At the ML-r²SCAN level, WSi2N (space group C2/m, no. 12) shows a magnetic moment of 0.000 μ_B/atom.
At the ML-r2SCAN+rVV10 level, C6H6N4S2 (space group P-1, no. 2) shows a mean atomic volume of 10.8 A^3/atom.
According to ML-HSE06, the point defect V(O)^{0} in NbCu2TlO6 (space group R-3, no. 148) has a vacancy-induced change in total magnetic moment of 0.001 μ_B.
At the ML-r²SCAN level, Ag4Sc3Ge4 (space group Immm, no. 71) shows a transverse sound velocity of 2.57 km/s.
At the ML-r²SCAN level, KInGeO4 (space group Pnma) (at 300 K) shows a thermal-conductivity-weighted median phonon group velocity of 2.75 km/s.
According to ML-r²SCAN, Ga11Mg2Ge2P15 (space group P1, no. 1) has a magnitude of the hydrostatic piezoelectric strain constant of 0.13 pC/N.
According to ML-r2SCAN shifted to the HSE06 gap, BiPbAgF8 (space group I-4, no. 82) has a theoretical maximum power conversion efficiency of a 0.5 μm thick solar cell from direct absorption of 13.1 %.
According to ML-r²SCAN, Ca4SrPa3N8 (space group R-3m) has a L* (CIELAB colour) of 51.1.
According to ML-r²SCAN, AlMo2TiN2 (space group Pm, no. 6) has an isochoric specific heat capacity (298 K) of 0.400 kJ/(kg K).
At the ML-r2SCAN+U level, Ti3Ce2Ge6O24Te (space group P1, no. 1) shows an energy separation to the next conduction band of the same spin of 0.03 eV.
At the ML-r2SCAN+U+rVV10 level, ZnMn3O10 (space group P-1) shows a predicted change in band gap per unit volumetric strain of 1.37 eV.
At the ML-r²SCAN level, Ce2CaAg6 (space group P6/mmm) shows an AU of 0.69.
At the ML-GW (G₀W₀@r2SCAN) level, SrMgF4 (space group Cmc21) shows a predicted smallest direct band-gap energy Eg,dir of 9.52 eV.
At the ML-HSE06 with spin–orbit coupling level, the interface of InAsP (P fraction 0.125) with Al0.6875Ga0.3125As0.4375Sb0.5625 on InP(001) shows a predicted band gap of InAs0.875P0.125 of 0.442 eV.
At the ML-r²SCAN level, Al2SiSe (space group I-42d) shows a largest thin-film piezoelectric coefficient e31,f of 0.212 C m⁻².
According to ML-r2SCAN with HSE06's shift, glassy Ca0.29Zr0.25Al0.25Hf0.21O1.59 (remark: a learned potential made the glass; this method failed a lab check) has a n at 633 nm of 1.921.